Calculated results with some random noise added

Task: estimate the approximate r²SCAN result for C migration by the interstitial mechanism in TiO2 [P42/mnm] (rutile, charge +4).
Answer: migration barrier (along [0 0 1]) 1.08 eV

Q: What does approximate r²SCAN give for C migration by the interstitial mechanism in Y2O3 [Ia-3] (bixbyite, charge -2)?
A: The migration barrier (along [0 1 0]) is 1.49 eV.